Output of a DFT surrogate for known or invented materials (not calculations)

ML-r2SCAN run on intermetallic CaTi₄V₄Cu₇ (space group R3m, No. 160) finished: lowest volume plasmon energy E_p = 13.6 eV
ML-r²SCAN with HSE06 band edges run on copper zinc germanium selenide (space group I4̄2m, No. 121), hydrogen in an interstitial position, in the growth that favours it most (remark: further charges may be stable) finished: E_form at the VBM (q = +1) = 1.27 eV
ML-r2SCAN run on La₂Sn₂SiO₉ (space group C2/m, No. 12), (110) slab finished: predicted surface band gap = 2.80 eV
ML-HSE06 run on barium zirconium fluoride (BaZr₂F₁₀) (space group C2/c, No. 15), (010) slab, from the bulk band edges finished: E_vac − E_CBM = 2.13 eV
ML-r2SCAN run on CsKY2Ni2F12 (space group Pnma) finished: m_e* (DOS) = 16.6 m_0
ML-r2SCAN run on Sr₂Pd₆PSi (space group R3̄m, No. 166) finished: optical reflectivity R at 633 nm = 46.8 %
ML-r2SCAN run on chromium iron silicide (Cr₆FeSi₂) (space group Cmcm, No. 63) finished: shear-wave speed c_s = 4.49 km s⁻¹
ML-r2SCAN run on CaSi2Zn9 (space group R-3m) finished: transverse contraction ratio = 0.308
ML-r2SCAN run on Cs₆NiBi₃Te₆S₆ (space group P1̄, No. 2) finished: rate of change of the band gap with pressure = -33 meV/GPa
ML-r²SCAN + spin-orbit coupling run on (BrF₂)(FeF₄) (space group P2₁/c, No. 14) finished: magnitude of the conduction-band spin splitting = 0.0 meV
ML-r2SCAN run on lanthanum samarium scandium oxide (LaSm₂ScO₆) (space group R3, No. 146) finished: polaron mass for electrons = 1.18 m_0
ML-r²SCAN+rVV10 with HSE06 band edges run on lutetium nitride (100) (Fm3̄m) grown on antimony trisulfide (100) (Pnma) finished: conduction band lineup (LuN measured from Sb₂S₃) = 0.37 eV
ML-r2SCAN run on intermetallic YIrZn₄ (space group P6̄m2, No. 187) finished: average elastic wave velocity v_m = 2.77 km s⁻¹
ML-r2SCAN run on yttrium iridium platinum germanide (Y₂IrPt₃Ge₄) (space group P4̄m2, No. 115) finished: Im ε_inter at ħω = 0.75 eV = 27.7
ML-r2SCAN run on glycine sodium nitrate (space group Cc, No. 9) finished: transverse contraction ratio = 0.329
ML-r2SCAN run on ZrMgCo (space group Cmcm) finished: luminous transmittance of a 10 nm thick film = 20.3 %